Machine-learning estimates, not calculations

{"compound": "BaF₂(111) on a NaCl(100) substrate", "method": "ML-estimated r2SCAN+rVV10", "W_sep [J/m2]": 0.44}
{"compound": "ZrNi₃(0001) on a SnO(001) substrate", "method": "ML-estimated r2SCAN+rVV10", "remark": "this method failed a lab check: work of separation", "W_sep [J/m2]": 1.72}
{"compound": "CaAg(010) on a RbTbSe₂(112̄0) substrate", "method": "ML-estimated r2SCAN+rVV10", "remark": "this method failed a lab check: work of separation", "W_sep [J/m2]": 0.89}
{"compound": "NdHg(111) on an Al(100) substrate", "method": "ML-estimated r2SCAN+rVV10", "W_sep [J/m2]": 1.91}
{"compound": "ScAl₃(111) on a LaBO₃(011) substrate", "method": "ML-estimated r2SCAN+rVV10", "remark": "this method failed a lab check: work of separation", "W_sep [J/m2]": 1.25}
{"compound": "Fm-3m NiSi2(111) on Fm-3m NaI(100)", "method": "ML-estimated r2SCAN+rVV10", "remark": "this method failed a lab check: work of separation", "W_sep [J/m2]": 0.32}
{"compound": "AlN(112̄0) on a SiS₂(100) substrate", "method": "ML-estimated r2SCAN+rVV10", "W_sep [J/m2]": 0.43}
{"compound": "PtSe₂(0001) on a GeSb₂Te₄(0001) substrate", "method": "ML-estimated r2SCAN+rVV10", "remark": "this method failed a lab check: work of separation", "W_sep [J/m2]": 0.31}
{"compound": "P-1 Bi4O7(010) on P-3m1 CaCd2As2(0001)", "method": "ML-estimated r2SCAN+rVV10", "W_sep [J/m2]": 0.66}
{"compound": "SrSn(010) on a Nb₃Sn(110) substrate", "method": "ML-estimated r2SCAN+rVV10", "W_sep [J/m2]": 1.63}
{"compound": "VNi₃(101) on a V₂C(010) substrate", "method": "ML-estimated r2SCAN+rVV10", "W_sep [J/m2]": 5.74}
{"compound": "RuAl(100) on a NbTe₄(111) substrate", "method": "ML-estimated r2SCAN+rVV10", "W_sep [J/m2]": 3.76}
{"compound": "HfB₂(101̄1) on an Ir(110) substrate", "method": "ML-estimated r2SCAN+rVV10", "W_sep [J/m2]": 5.06}
{"compound": "P63mc GaN(11-20) on Fm-3m LiBr(100)", "method": "ML-estimated r2SCAN+rVV10", "W_sep [J/m2]": 1.23}
{"compound": "HfH₂(101) on a Mo₂B(101) substrate", "method": "ML-estimated r2SCAN+rVV10", "W_sep [J/m2]": 3.5}
{"compound": "Zr₃O(112̄3) on a CuTe(001) substrate", "method": "ML-estimated r2SCAN+rVV10", "W_sep [J/m2]": 1.9}